compound & space group & theory & remark & result \\
\hline
a-Fe$_{4}$BP$_{5}$ & - & ML-DFT-r2SCAN & a learned potential made the glass; the modulus is about 15% above a fully relaxed glass's & Young's modulus of elasticity 148 GPa \\
orthorhombic In1 O9 W3 & Pnma & ML-r2SCAN+U & without LO-TO splitting & highest-frequency Γ mode without LO–TO splitting 897 1/cm \\
monoclinic Al4 O11 Y4 & Pm & ML-r2SCAN0 & - & static k value 17.0 \\
MgZr5Ga4 & P4/mmm & ML-DFT-r2SCAN & - & shear modulus 44.2 GPa \\